According to ML-r²SCAN, IrW3O8 (100) (I-4c2, No. 120) has a surface energy of 1.3 J/m2.
According to ML-r²SCAN, the (11-20) surface of Ti6Ru8Sb3 (P3m1) has a surface energy of 1.9 J/m2.
At the ML-r²SCAN level, Li3LaAs2 (100) (Pmn2_1, No. 31) shows a surface energy of 0.7 J/m2.
According to ML-r²SCAN, RbFe2SnBr8 (10-1) (P1, No. 1) has a surface energy of 0.1 J/m2.
According to ML-r2SCAN+rVV10, LaTiSbS6 (101) (P-1, No. 2) has a surface energy of 0.4 J/m2.
According to ML-r²SCAN, Er3Cu3NiRh2 (111) (P2/m, No. 10) has a surface energy of 1.5 J/m2.
At the ML-r²SCAN level, Ga3Fe5Si2Ge2N (100) (I4/mcm, No. 140) shows a surface energy of 1.2 J/m2.
At the ML-r²SCAN level, Cd6InSb4I3 (01-15) (R3, No. 146) shows a surface energy of 0.3 J/m2.
According to ML-r²SCAN, the (0001) surface of Na2ZrZn3Te6 (P63/mmc) has a surface energy of 0.3 J/m2.
According to ML-r²SCAN, Sc4KO7 (100) (C2/m, No. 12) has a surface energy of 0.5 J/m2.
At the ML-r²SCAN level, Sc5AgIn6 (109) (Immm, No. 71) shows a surface energy of 1.1 J/m2.
According to ML-r2SCAN+rVV10, ScZr3C2S2 (20-21) (P3m1, No. 156) has a surface energy of 2.0 J/m2.
According to ML-r2SCAN+U+rVV10, Fe(BrO3)2 (111) (Pa-3, No. 205) has a surface energy of 0.4 J/m2.
At the ML-r²SCAN level, Co3Ni6Bi4Pd2Au (114) (P-4m2, No. 115) shows a surface energy of 0.9 J/m2.
According to ML-r²SCAN, LiZnGa (11-20) (P6_3/mmc, No. 194) has a surface energy of 0.8 J/m2.
At the ML-r2SCAN+rVV10 level, La2HgTe4 (0001) (R-3m, No. 166) shows a surface energy of 0.1 J/m2.